Estimates, from a fitted model

For each compound: ML-estimated nanoindentation hardness [GPa]; ML-estimated θ_D [kelvin]
LuMn1.9V0.1Si2 6.1 417
Tl2O2.9Se0.1 2.8 218
V7Cd 4.3 362
Si0.05B1.05Rh 16 523
YbSi2Au2 4.7 233
IrErB4 19 524
VBa2S4 2.1 210
InSi 3.2 259
Cmc2_1 Ca2Cd0.04Zn0.96P2 5.2 395
In2BaGeS6 3.6 237
Ir0.1Ta0.9C 18 514